These calculated values have been blurred a little, so none is exact

[approximate HSE06] 3C-SiC [F-43m], P on Si's site next to a vacancy of Si (remark: P_Si–v_Si(+1) can rearrange into a lower defect; P_Si–v_Si can rearrange into a lower defect): +1/0 ionization level above the VBM = 0.92 eV
[approximate r2SCAN] CaF2 [Fm-3m], Mg interstitial carrying total charge +2, fluorite-type: activation energy for migration (in all three dimensions) = 2.03 eV
[approximate HSE06] Hf0.5Zr0.5O2 in hafnia's polar orthorhombic form, with Hf and Zr in alternate (001) planes, magnesium at a hafnium site next to an yttrium atom occupying a zirconium site (remark: the host may rearrange around Mg_Hf–Y_Zr(+1); the host may rearrange around Mg_Hf–Y_Zr(0)): thermodynamic charge transition level (+1/0) from the valence band = 0.98 eV
[approximate HSE06] monoclinic HfO2 [P21/c], first-neighbour pair formed by Al on the Hf sublattice and an extra H atom between lattice sites: binding energy (positive if they attract) (Fermi level at mid-gap) = 1.05 eV
[approximate HSE06] diamond cubic Si [Fd-3m], Ge at a site normally held by Si with an extra Ni atom between lattice sites as its nearest neighbour (remark: Ge_Si–Ni_i(+1) is lower with its parts further apart; Ge_Si–Ni_i(0) is lower with its parts further apart): E(+1/0) − E_VBM = 0.23 eV
[approximate HSE06] zinc-blende InP, nearest-neighbor pair of substitutional O on the P sublattice and O substituting for P: binding energy of the complex formed via O_P(+1) + O_P(+1) → O_P–O_P(+2) = -0.17 eV
[approximate HSE06] SiGe [F-43m], diffusing Cu interstitials in charge state +1, ordered zinc-blende (remark: The lowest form's or the saddle's largest moves, in the smaller cell and then in HSE06, add up to over 0.8 Å, so HSE06's value is less sure): migration barrier (in all three dimensions) = 0.36 eV
[approximate HSE06] rutile GeO2, Al_Ge-Si_Ge pair: E(0/-1) − E_VBM = 0.58 eV
[approximate HSE06] wurtzite AlN, substitutional B on the Al sublattice paired with O at a N site: position of the +1/0 level above the VBM = 4.64 eV
[approximate HSE06] α-quartz SiO2, complex of magnesium in place of one silicon atom and nitrogen substituting for oxygen (remark: Mg_Si–N_O can rearrange into a lower defect): (0/-1) level measured from the valence band maximum = 3.59 eV
[approximate HSE06] zinc-blende BAs, diffusing Ge interstitials, q = 0: migration enthalpy (in all three dimensions) = 1.81 eV
[approximate HSE06] β-Si3N4, complex of carbon replacing a silicon atom and a missing silicon atom (remark: C_Si–v_Si can rearrange into a lower defect; v_Si can rearrange into a lower defect): E_B (neutral) = 2.38 eV
[approximate HSE06] β-Ga2O3 [C2/m], Mg_Ga-V_Ga pair (remark: Mg_Ga–v_Ga(+2) can rearrange into a lower defect; the host may rearrange around Mg_Ga–v_Ga(+2); Mg_Ga–v_Ga(+1) can rearrange into a lower defect; the host may rearrange around Mg_Ga–v_Ga(+1); Mg_Ga–v_Ga can rearrange into a lower defect): transition level above valence band (+2/+1) = 0.48 eV
[approximate r2SCAN] zinc-blende ZnS, +1 state of K atom at an interstitial site (remark: The lowest form's or the saddle's largest moves, in the smaller cell and then in HSE06, add up to over 0.8 Å, so HSE06's value is less sure): migration energy (in all three dimensions) = 0.2 eV
[approximate HSE06] α-Al2O3, La at a site normally held by Al as a nearest neighbour of a single Cu interstitial: reaction energy gain for La_Al(0) + Cu_i(+3) → La_Al–Cu_i(+3) = -0.15 eV
[approximate r2SCAN] TiSi2 [Fddd], H interstitial, C54: migration energy (along [1 1 0]) = 0.41 eV
[approximate HSE06] ZrO2, F atom at an interstitial site in charge state -1, monoclinic (remark: The lowest form's or the saddle's largest moves, in the smaller cell and then in HSE06, add up to over 0.8 Å, so HSE06's value is less sure): energy barrier for diffusion (excluding formation) (within the (1 0 0) plane) = 1.05 eV
[approximate r2SCAN] bixbyite Y2O3, Ru atom at an interstitial site in charge state +2 (remark: At the highest saddle the closed shell isn't the lowest electronic state; If the spin changes on the way, to 2 unpaired electrons, the barrier in r2SCAN could be as low as 3.00 eV; If the spin changes on the way, to 2 unpaired electrons, the barrier in HSE06 could be as low as 3.08 eV; If the spin changes on the way, to 4 unpaired electrons, the barrier in r2SCAN in the smaller cell could be as low as 3.35 eV): migration enthalpy (in all three dimensions) = 3.54 eV
[approximate HSE06] zinc-blende GaAs, first-neighbour pair formed by a single C atom replacing As and a single N atom replacing As: binding energy (positive if they attract) (between neutral defects) = -0.28 eV
[approximate HSE06] diamond-cubic Ge [Fd-3m], P occupying one Ge site and Bi substituting for Ge on neighbouring sites: +2/0 level relative to the VBM = 0.13 eV
[approximate HSE06] crystalline InGaZnO4, with Ga and Zn ordered in rows, Hf substituting for In directly beside substitutional Zn on the Ga site: binding energy with pair and constituents neutral = 3.21 eV
[approximate HSE06] hexagonal GaN, nearest-neighbour pair of substitutional As on the N site and H at an interstitial site: charge-neutral pair binding energy = 0.18 eV
[approximate HSE06] wurtzite BeO [P63mc], B_Be-F_O pair (remark: B_Be–F_O can rearrange into a lower defect): ε(-1/-2) − E_V = 7.53 eV
[approximate r2SCAN] TiO2 [I41/amd], +1 state of the Ag interstitial, anatase: migration barrier (in all three dimensions) = 0.97 eV
[approximate HSE06] rock-salt MgO, Ga in place of one Mg atom paired with a V_Mg vacancy: 0/-1 level relative to the VBM = -0.01 eV
[approximate r2SCAN] Au [Fm-3m], Pd(Au) diffusing via V(Au), fcc: diffusion barrier (in all three dimensions) = 1.48 eV
[approximate HSE06] tetragonal SrTiO3, vacant O site next to a vacancy on the Ti site (remark: sensitive to the host's soft mode; the perfect host can distort, which the reference lacks; v_Ti can rearrange into a lower defect): pair binding energy for a Fermi level at mid-gap = 1.2 eV
[approximate r2SCAN] ZnSe, Si_Zn + V_Zn complex in charge state 0, zinc-blende: energy barrier for diffusion (excluding formation) (in all three dimensions) = 2.23 eV
[approximate HSE06] bulk hexagonal BN, Al_B-Be_B pair: binding energy (positive if they attract) (Fermi level at the valence band's top) = 0.66 eV
[approximate HSE06] C [Fd-3m], complex of S replacing a C atom and a vacant C site: transition level above valence band (0/-1) = 3.71 eV
[approximate r2SCAN] hexagonal La2O3, Mn(i) in the +2 charge state, unpaired electrons: 5 (remark: The lowest form's or the saddle's largest moves, in the smaller cell and then in HSE06, add up to over 0.8 Å, so HSE06's value is less sure): hopping barrier for long-range diffusion (within the (0 0 1) plane) = 0.17 eV
[approximate r2SCAN] rutile SnO2, Mo_int [+3], unpaired electrons: 3 (remark: At the lowest form or the saddle a carrier is only weakly bound, and spreads over much of the supercell; If the spin changes on the way, to 1 unpaired electrons, the barrier in r2SCAN could be as low as 1.38 eV; If the spin changes on the way, to 1 unpaired electrons, the barrier in HSE06 could be as low as 1.51 eV): diffusion barrier (along [1 0 0]) = 1.53 eV